Rough figures, taken from calculations and perturbed at random

approximate HSE06 run on monoclinic HfO2, complex of Si at a Hf site and Ti replacing a Hf atom (remark: the host may rearrange around Si_Hf–Ti_Hf(+2)) finished: charge-conserving binding energy for Si_Hf(+1) + Ti_Hf(+1) → Si_Hf–Ti_Hf(+2) = 0.1 eV
approximate HSE06 run on beta-Ga2O3, Be on Ga's site next to Be on Ga's site finished: 0/-1 thermodynamic level (from VBM) = 0.68 eV
approximate HSE06 run on wurtzite AlN, vacancy on the Al sublattice and the Y-on-Al substitution on neighbouring sites (remark: Y_Al–v_Al can rearrange into a lower defect; v_Al can rearrange into a lower defect) finished: fixed-charge binding energy for Y_Al(0) + v_Al(0) → Y_Al–v_Al(0) = 0.3 eV
approximate HSE06 run on wurtzite GaN (P63mc), Mn_Ga-O_N pair finished: fixed-charge binding energy (q = 0) = 1.39 eV
approximate HSE06 run on 4H-SiC, extra, interstitial oxygen atom next to an oxygen atom at an interstitial site finished: binding energy of the pair in charge state -2 = 1.15 eV
approximate HSE06 run on diamond cubic Si (Fd-3m), complex of a Ga atom occupying a Si site and an extra, interstitial Mn atom finished: reaction energy gain for Ga_Si(-1) + Mn_i(+1) → Ga_Si–Mn_i(0) = 0.92 eV
approximate HSE06 run on monoclinic ZrO2, Mg on Zr's site (remark: the host may rearrange around Mg_Zr(+1)) finished: thermodynamic charge transition level (+1/0) from the valence band = 0.41 eV
approximate HSE06 run on rutile TiO2, Al on Ti's site next to Ga on Ti's site (remark: sensitive to the host's soft mode) finished: energy gain upon Al_Ti(+1) + Ga_Ti(-1) → Al_Ti–Ga_Ti(0) = 0.36 eV
approximate HSE06 run on rutile SnO2 (P42/mnm), complex of Sb on the Sn site and the O vacancy finished: complex binding energy for total charge +3 = -0.76 eV
approximate HSE06 run on Hf0.5Zr0.5O2 in hafnia's polar orthorhombic form, with Hf and Zr in alternate (001) planes, C on O's site next to Si on Hf's site finished: binding energy of the pair in charge state +2 = 2.84 eV
approximate HSE06 run on bixbyite Y2O3, Hf on the Y sublattice adjacent to Zr at a site normally held by Y finished: binding energy of the pair in charge state 0 = -0.02 eV
approximate HSE06 run on cubic diamond (C), O on C's site next to O on C's site finished: binding energy for O_C(0) + O_C(+1) → O_C–O_C(+1) = 4.92 eV
approximate HSE06 run on LiTaO3 (R3c), ruthenium migration by the interstitial mechanism, rhombohedral, charge +4, unpaired electrons: 2 (remark: In r2SCAN the search met a form with two or more host atoms on other elements' sites, 1.9 eV under the path's top) finished: migration barrier (in all three dimensions) = 3.62 eV
approximate HSE06 run on α-Al2O3, Zn at a site normally held by Al next to the V_Al defect (remark: Zn_Al–v_Al(+1) can rearrange into a lower defect; Zn_Al–v_Al can rearrange into a lower defect; the host may rearrange around v_Al(+1); v_Al can rearrange into a lower defect) finished: binding energy for Zn_Al(0) + v_Al(+1) → Zn_Al–v_Al(+1) = 0.51 eV
approximate HSE06 run on wurtzite ZnO (P63mc), O vacancy as a nearest neighbour of a single N atom replacing O finished: fixed-charge binding energy (q = +1) = 1.03 eV
approximate HSE06 run on β-Si3N4 (P63/m), C occupying one Si site as a nearest neighbour of one Ti atom in place of a host Si atom (remark: some electrons of C_Si–Ti_Si(-4) may be the host's own; C_Si–Ti_Si(-4) may not be converged) finished: -3/-4 charge-state transition energy above the VBM = 5.01 eV